{"compound": "Al₇YCaGeO₁₅", "space_group": "P6₃/m", "system": "(101̄1) slab", "method": "ML-r²SCAN", "surface energy γ [J/m^2]": 1.80}
{"compound": "Fe3CdSe4", "space_group": "Cm", "system": "(201) surface", "method": "ML-r2SCAN+rVV10", "surface energy γ [J/m^2]": 0.54}
{"compound": "SnGaSb", "space_group": "I4mm", "system": "(001) slab", "method": "ML-r²SCAN", "surface energy γ [J/m^2]": 0.39}
{"compound": "MgPt2Au8", "space_group": "C2/m", "system": "(31-1) surface", "method": "ML-r²SCAN", "surface energy γ [J/m^2]": 1.03}
{"compound": "PrRhO3", "space_group": "Pnma", "system": "(100) surface", "method": "ML-r²SCAN", "surface energy γ [J/m^2]": 1.64}
{"compound": "MoGaYO₆", "space_group": "P6̄c2", "system": "(101̄0) slab", "method": "ML-r²SCAN", "surface energy γ [J/m^2]": 0.87}
{"compound": "AlSbO₄·H₂O", "space_group": "P1̄", "system": "(001) slab", "method": "ML-r²SCAN", "surface energy γ [J/m^2]": 0.68}
{"compound": "Ta₃B₄", "space_group": "Immm", "system": "(001) slab", "method": "ML-r²SCAN", "surface energy γ [J/m^2]": 3.54}